According to ML-r2SCAN+rVV10, amorphous (Al$_{2}$O$_{3}$)$_{0.302}$(Nb$_{2}$O$_{5}$)$_{0.286}$(HfO$_{2}$)$_{0.413}$ (remark: a learned potential made the glass) has a formation energy of -3.20 eV per atom.

At the ML model of a learned potential level, amorphous As$_{43}$S$_{57}$ (at.%) shows a mass density of 3.04 g/cm³.

According to ML-HSE06 hybrid DFT, the Cl$_\text{O}$ defect in rhombohedral lithium niobate (space group R3c) (remark: further charges may be stable) has a (+/0) charge transition level above the VBM of 4.33 eV.

At the ML-r2SCAN meta-GGA level, tetragonal Cu$_{2}$SrTi$_{2}$ (space group I4/mmm) shows a plasma frequency of 3.01 eV.

According to ML-r2SCAN+rVV10 with HSE06 band edges, the Ag (111)/AlN (10-10) interface (remark: this method failed a lab check) has an n-type Schottky barrier of 3.12 eV.

At the ML-HSE06 + SOC level, the Ga$_{0.5}$In$_{0.5}$Sb/Al$_{0.3125}$In$_{0.6875}$As interface, coherently strained to (001)-oriented InP (remark: this method failed a lab check) shows a conduction-band offset (In$_{0.6875}$Al$_{0.3125}$As minus In$_{0.5}$Ga$_{0.5}$Sb) of -0.35 eV.

At the ML-r2SCAN meta-GGA level, the (01-12) surface of Sc2Pt3Ir3Cu2Sn2Sb3 (space group P3m1) shows an E$_{surf}$ of 1.27 J/m^2.

According to ML-r2SCAN on a learned potential's paths, Zn migration by the interstitial mechanism in Sr2ZnWO6 (space group Fm-3m) (charge: 2, path: the easiest) has an activation barrier for hopping of 0.61 eV.

According to ML-r2SCAN meta-GGA, monoclinic La$_{4}$O$_{9}$Sc$_{2}$ (space group C2) has an estimated electronic band gap of 4.00 eV.

According to ML-r2SCAN+rVV10 with HSE06 band edges, the Se$_\text{Hg}$ defect in orthorhombic Ba$_{2}$HgSe$_{2}$ (space group Cmcm) (in the growth that favours it most) (remark: further charges may be stable) has a defect formation enthalpy with the Fermi energy at midgap of 1.14 eV.

At the ML-r2SCAN with HSE06 band edges level, Mg vacancy in MgTiN2 (space group Cm) (in the growth that favours it most) (remark: further charges may be stable) shows a defect formation enthalpy with the Fermi energy at midgap of 3.28 eV.

According to ML-r2SCAN meta-GGA, the (010) surface of Tl2Sr3O6 (space group Pbam) has an ionization energy of 4.84 eV.

According to ML-r2SCAN+rVV10, Rb4P2Se9 (space group C2/c) has an electron effective mass m* of 1.81 m_e.

At the ML-r2SCAN meta-GGA level, Na3NiMn2F9 (space group C2/m) shows an estimated electronic band gap of 2.36 eV.

At the ML-r2SCAN+U level, trigonal CoO$_{6}$SnW (space group P-31c) shows a bulk elastic modulus of 160 GPa.

At the ML-r2SCAN meta-GGA level, the (11-1) surface plane of triclinic As$_{8}$Ga$_{8}$HgMg$_{15}$N$_{32}$ (space group P1) shows an E$_{surf}$ of 1.41 J/m^2.

According to ML-r2SCAN+rVV10, tetragonal As$_{2}$Ge$_{2}$Sr (space group P4$_{2}$mc) (at 300 K) has a monoisotopic lattice thermal conductivity of 1.35 W/(m·K).

At the ML-HSE06 + SOC level, In0.5625Ga0.4375P/GaAs0.625P0.3125Sb0.0625 on GaP(110) (remark: this method failed a lab check) shows a conduction-band offset (GaAs$_{0.625}$P$_{0.3125}$Sb$_{0.0625}$ minus In$_{0.5625}$Ga$_{0.4375}$P) of 0.17 eV.

At the ML-r2SCAN+rVV10 with HSE06 band edges level, the V$_\text{Ba}$ defect in tetragonal ordered Ba$_{0.5}$Ca$_{0.5}$Se (space group P4/nmm) (in the growth that favours it most) (remark: further charges may be stable) shows a defect formation enthalpy with the Fermi energy at midgap of 1.00 eV.

According to ML-HSE06 hybrid DFT, Ti3TeH6Pb3O18 (space group P1) has an electronic dielectric constant of 4.07.

At the ML-r2SCAN meta-GGA level, one aluminum and one ruthenium atom with their lattice sites swapped in cubic AlGeRuTi (space group F-43m) (charge: 0) shows a close anti-site pair energy of 0.75 eV.

According to an ML model of a learned potential, amorphous Ge16Ga14Sb11Se59 has a mass density of 4.75 g/cm³.

At the ML-r2SCAN meta-GGA level, cubic CrMoP$_{2}$Sb$_{2}$Tc (space group Fd-3m) shows a bulk elastic modulus of 135 GPa.

At the ML-r2SCAN meta-GGA level, tetragonal Ge$_{2}$Hg$_{3}$K$_{6}$S$_{12}$Sn (space group I4$_{1}$/a) shows a shear modulus of elasticity of 11.2 GPa.